Surrogate-model predictions

surrogate r2SCAN+rVV10 run on orthorhombic Cu₂GeTe₃(010)/cubic HfC(100) finished: ideal work of separation = 0.9 J/m2
surrogate r2SCAN+rVV10 run on tetragonal CoGa₃(111)/tetragonal KInTe₂(100) (remark: this method failed a lab check: work of separation) finished: ideal work of separation = 0.7 J/m2